| formula | space group | theory | result |
|---|---|---|---|
| Ta6FeSn2 | P-62m | ML-r²SCAN | real permittivity ε′ at 633 nm 4 |
| Ag2Al2TiO6 | C2/m | ML-r²SCAN | elastic stiffness C13 49 GPa |
| Na2CrPd(PO4)2(OH)2 | P-1 | ML-r2SCAN+U shifted to the HSE06 gap | Abbe no. 16 |
| Ta10Ge6N | P-31m | ML-r²SCAN | spectral width of the hyperbolic regime 0.00 eV |